Machine-learning estimates (not calculations):

We ran ML-r²SCAN on PtAlGa [I4mm] and found that its stiffness coefficient c33 is 227 GPa.
We ran ML-r²SCAN and HSE06 on RbGd5U2S2O20 [P2/c, monoclinic] and found that its sub-bandgap reflectance is 0.088.
We ran ML-r²SCAN+rVV10 on (BrOF2)(PF6) [P1, triclinic] and found that its VB1–VB2 splitting is 0.105 eV.
When Ba4BiP [P4/mmm, tetragonal] is calculated with ML-r²SCAN+rVV10, the volumetric mass density is 5.17 g/cm3.
We ran ML-r²SCAN shifted to the HSE06 gap on K2GeSeS2 [Cmc21, orthorhombic] and found that its energy at which direct absorption first reaches 10 per micrometre is 3.81 eV.
When Sc2La3Ge2 [C2/m, monoclinic] is calculated with ML-r²SCAN, the K is 51 GPa.
We ran ML-r²SCAN+U on MnAs4O10 [I4/m, tetragonal] and found that its largest site-resolved magnetic moment is 4.4 μ_B.
When Cs2AgAlSb2 [Ibam] is calculated with ML-r²SCAN+rVV10, the energy separation to the next conduction band is 0.35 eV.
When YMgGa6 [P4/nmm, tetragonal] is calculated with ML-r²SCAN, the Fermi-surface rms average of v_F is 9.5 ×10⁵ m/s.
When Zr12Mn3B2Pd [Pm, monoclinic] is calculated with ML-r²SCAN, the ε_2 at 2 eV excluding the intraband (Drude) term is 22.4.
We ran ML-r²SCAN on Ba3Cu2Au4 [C2/m, monoclinic] and found that its 400–700 nm absorption cross section per volume of a sphere in water in the small-particle limit is 24.1 μm²/μm³.
We ran ML-r²SCAN on Ca2PdIr3Mo4 [P-4m2, tetragonal] and found that its DOS at the Fermi level (SOC included) is 0.67 per eV per atom.